Surrogate-model predictions

WS2 (P63/mmc), Re migration by the interstitial mechanism, bulk 2H, charge -1; estimated HSE06; migration barrier 1.39 eV
rutile O2Sn, Br_i diffusion, q=+1; estimated HSE06; migration barrier 0.53 eV